Machine-learning estimates, not calculations

CdTe, interstitial Pd diffusion, q=+1 by ML-r2SCAN → migration barrier 0.36 eV
AlAs, interstitial Cu diffusion, q=0 by ML-predicted r2SCAN → migration barrier 0.39 eV
SiC (F-43m), In migration by the interstitial mechanism, 3C, charge +1 by ML-r2SCAN → migration barrier 2.2 eV
BN (P63/mmc), Br migration by the vacancy mechanism, hexagonal, on N's site, paired with a vacancy of N, charge +1 by ML-predicted HSE06 → migration barrier 5.79 eV